Estimated by a model fitted to DFT

ML-predicted HSE06 run on ferroelectric orthorhombic HfO2, Na on Hf's site next to a vacancy of O (remark: shallow levels aren't counted) finished: ε(-3/-5) above the valence band maximum = 5.77 eV